Predictions of a model fitted to DFT (not calculations):

compound  space group  case  method  result
RuLa2  C2  (100) surface  an ML model of the study of adsorption in HSE06+D4 (starting from r2SCAN's structures)  adsorption energy of O by HSE06+D4 -2.76 eV
NbTe3  Cmcm, #63  (130) face  an ML model of the study of adsorption in HSE06+D4 (starting from r2SCAN's structures)  adsorption energy of N by HSE06+D4 1.38 eV